Estimated by a model fitted to DFT

Crystal	Method	Remark	Work of separation [J/m²]
TiAl(001)/YNi2(100) interface	surrogate r2SCAN+rVV10	-	3.7
YOF(0001)/SrZnO2(100) interface	surrogate r2SCAN+rVV10	-	0.5
NbIr3(100)/Ti3AlC2(0001) interface	surrogate r2SCAN+rVV10	-	6.4
In(101)/PtSi(011) (MnP structure)	surrogate r2SCAN+rVV10	this method has passed no lab check, and failed one on pairs that react	1.6
Ru2B3(10-12)/GaO2H(100) interface	surrogate r2SCAN+rVV10	this method failed a lab check: work of separation	1.1
Pm-3m MgPd(100) on P42/mnm CrO2(110)	surrogate r2SCAN+rVV10	-	2.9
Nb(100)/Ga4GeO8(001) interface	surrogate r2SCAN+rVV10	this method failed a lab check: work of separation	2.8
Pm-3m ScPd3(110) on Immm Nb3B4(001)	surrogate r2SCAN+rVV10	-	4
PrCd(100)/B13C2(01-12) interface	surrogate r2SCAN+rVV10	-	3.9
Fd-3m Ge(111) on Fmmm Cs2P3(111)	surrogate r2SCAN+rVV10	-	0.5
Ni3N(10-11)/Te2SO7(110) interface	surrogate r2SCAN+rVV10	this method failed a lab check: work of separation	1.7
Ir4Si5(001)/CuSe2(010) interface	surrogate r2SCAN+rVV10	-	1.5
La2BiO2(103)/Ti3SiC2(0001) interface	surrogate r2SCAN+rVV10	-	2.6
Ti2InN(0001)/BeTe(110) interface	surrogate r2SCAN+rVV10	this method failed a lab check: work of separation	2.2
Im-3m Na(110) on Pm-3m CuAu3(111)	surrogate r2SCAN+rVV10	-	1.6
Cr2AlC(0001)/PaAs(100) interface	surrogate r2SCAN+rVV10	-	3.6